crystal & space group & system & method & remark & (0/1+) thermodynamic transition level above the valence band edge [eV] \\
\hline
BAsO₃ & #2 & B interstitial & ML-HSE06 hybrid DFT & further charges may be stable & 3.0 \\
In3PO4 & P63 & Sn on In's site & ML-DD-RSH-CAM & further charges may be stable & 0.9 \\